Approximate values: calculated results with some random noise added.

We report the approximate r2SCAN+rVV10 with HSE06 band edges hole barrier from the film into the substrate for a cubic SiC2N4(110)/tetragonal ZnSnP2(110) junction as about -1.37 eV.
Approximate HSE06+SOC hole barrier from the first layer into the second layer for an In0.375Ga0.625P/Al0.9375Ga0.0625As heterostructure on GaAs(001): about 0.25 eV.
Entry for a zircon-type TbAsO4(100)/trigonal Hf2N2S(0001) junction (remark: 4f levels left out): approximate r2SCAN+rVV10 with HSE06 band edges electron barrier from the substrate into the film = 0.7 eV.
Next is the B dopant occupying void site 1, surrounded by 3 Ti and 5 Ge atoms, in the film of amorphous-Ti0.50Ge0.50-on-Ge contact sample 2, where approximate HSE06 (VASP, unrelaxed, k points: 2) puts the dopant segregation energy referenced to the bulk at about -1.02 eV.
According to approximate r2SCAN+rVV10 with HSE06 band edges, the electron barrier from the substrate into the film for a rhombohedral B6As(10-11)/PbFCl-type BaHCl(001) junction equals about -0.12 eV.
The approximate r2SCAN with HSE06 band edges prediction for the electron injection barrier of a film of Pt on 6H-SiC(0001) (remark: this method failed its lab check) is about 1.86 eV.
